Machine-learning estimates, not calculations

formula	system	functional	result
bixbyite Sc$_{2}$O$_{3}$	Ag-Zr pair (Ag$_{Sc}$–Zr$_{Sc}$)	ML-estimated HSE06 hybrid DFT	binding energy (positive if they attract) (Ag_Sc(0) + Zr_Sc(+1) → Ag_Sc–Zr_Sc(+1)) 0.19 eV
cubic BAs	Fe-P pair (Fe$_{B}$–P$_{B}$)	ML-HSE06 hybrid DFT	binding energy (positive if they attract) (between neutral defects) 1.97 eV